Estimated by a model fitted to DFT

{"compound": "YPt3(100)/ZnSb2O6(100) stack", "method": "surrogate r2SCAN+rVV10", "remark": "this method failed a lab check: work of separation", "work of separation (WoS) [J/m2]": 2.57}
{"compound": "RbDyS2(0001)/MgBe2N2(0001) stack", "method": "surrogate r2SCAN+rVV10", "work of separation (WoS) [J/m2]": 0.21}